These calculated values have been blurred a little, so none is exact

compound	space group	system	method	remark	result
wurtzite AlN	P63mc	complex of a vacant N site and Be substituting for Al at nearest-neighbour separation	approximate HSE06	-	binding energy (positive if they attract) (Be_Al(-1) + v_N(+1) → Be_Al–v_N(0)) 1.52 eV
β-Ga2O3	-	nearest-neighbor pair of a Zr_Ga substitution and a C_O substitution	approximate HSE06	-	transition level above valence band (+1/-1) 3.38 eV
monoclinic ZrO2	-	nearest-neighbor pair of F in place of one O atom and substitutional Cl on the O sublattice	approximate HSE06	-	association energy for Cl_O(0) + F_O(0) → Cl_O–F_O(0) 0.22 eV
HfO2	Pca21	interstitial indium diffusion, polar orthorhombic, charge +3	approximate r2SCAN	r2SCAN's barrier changed by +0.53 eV from the smaller supercell to the larger, so it may not be converged in the cell's size	diffusion barrier (along [0 0 1]) 2.25 eV
wurtzite GaN	P63mc	complex of As at a N site and Be replacing a Ga atom	approximate HSE06	As_N–Be_Ga can rearrange into a lower defect	binding energy (attraction positive) for As_N(+1) + Be_Ga(0) + h⁺ → As_N–Be_Ga(+2) 2 eV
cubic Sc2O3	Ia-3	substitutional nitrogen on the oxygen sublattice paired with a V_Sc vacancy	approximate HSE06	-	binding energy (positive if they attract) (N_O(0) + v_Sc(-3) → N_O–v_Sc(-3)) -0.08 eV
theta-Al2O3	-	one Ga atom in place of a host Al atom with a vacant O site as its nearest neighbour	approximate HSE06	-	binding energy (attraction positive) for Ga_Al(0) + v_O(0) → Ga_Al–v_O(0) 1.58 eV
zinc-blende GaAs	-	B_Ga substitution paired with a H_i interstitial	approximate HSE06	-	transition level below conduction band (0/-1) 0.91 eV
silicon	-	complex of the C interstitial and the C_i defect at nearest-neighbour separation	approximate HSE06	-	ε(0/-1) measured down from the conduction band edge -0.06 eV
InGaZnO4	P2/m	Al on Ga's site next to N on O's site, an ordered alloy	approximate HSE06	-	binding energy (positive if they attract) (Al_Ga(0) + N_O(-1) → Al_Ga–N_O(-1)) -0.85 eV
β-Si3N4	P63/m	Ti-on-Si substitution as a nearest neighbour of a single C atom replacing N	approximate HSE06	-	binding energy (positive if they attract) (between neutral defects) -0.19 eV
zircon, ZrSiO4	-	mobile interstitial F [+1]	approximate r2SCAN	At the highest saddle the closed shell isn't the lowest electronic state	kinetic barrier to long-range diffusion (along [0 1 0]) 2.13 eV
4H-SiC	-	C_Si-F_C pair	approximate HSE06	-	(+1/0) level measured from the valence band maximum 1.53 eV
GeO2	P42/mnm	migration of interstitial Sn, rutile, charge +2	approximate r2SCAN	r2SCAN's barrier changed by -0.31 eV from the smaller supercell to the larger, so it may not be converged in the cell's size; In r2SCAN, at the highest saddle, a mostly filled level lies 0.25 eV above the host's conduction edge, so with that method's gap the defect may not hold this charge there	migration barrier (within the (0 0 1) plane) 3.11 eV
ZnTe	F-43m	Ti interstitial, q = +1, zinc-blende, unpaired electrons: 3	approximate HSE06	-	migration barrier (in all three dimensions) 1.51 eV
bixbyite In2O3	-	nearest-neighbour pair of one H atom in an interstitial position and a vacant O site	approximate HSE06	-	pair binding energy (v_O(+2) + H_i(+1) → v_O–H_i(+3)) -0.63 eV
cubic diamond (C)	-	Sn_C substitutional defect directly beside the P-on-C substitution	approximate HSE06	P_C–Sn_C(-1) may not be converged	pair binding energy for a Fermi level at the conduction band's bottom -0.65 eV
germanium	-	H atom at an interstitial site paired with an O_i interstitial	approximate HSE06	-	binding energy (positive if they attract) (H_i(+1) + O_i(0) → H_i–O_i(+1)) 1.35 eV
InP	-	interstitial K, q = +1, zinc-blende	approximate HSE06	-	long-range migration barrier (in all three dimensions) 1.64 eV
HfZrO4	Pc	W on the Hf sublattice adjacent to substitutional N on the O site, an ordered alloy	approximate HSE06	a level of N_O–W_Hf may be missing	+3/+1 ionization level above the VBM 1.31 eV
CaF2	Fm-3m	O substituting for F and La substituting for Ca side by side	approximate HSE06	the host may rearrange around La_Ca–O_F(-2); the host may rearrange around La_Ca(-1)	binding energy of the pair in charge state -2 0.25 eV
zinc-blende GaSb	-	Ca substituting Ga and migrating via a Ga vacancy [-4]	approximate r2SCAN	The guest and the vacancy have formal charges of one sign, so they may repel, and be kept together only by the definition	diffusion barrier (in all three dimensions) 1.71 eV
c-BN	-	nearest-neighbor pair of a vacancy on the N site and C substituting for N	approximate HSE06	C_N–v_N can rearrange into a lower defect	transition level for 0/-1 relative to the VBM 5.42 eV
litharge-type SnO	-	complex of In replacing a Sn atom and N in place of one O atom	approximate HSE06	-	transition level above valence band (0/-1) 0.56 eV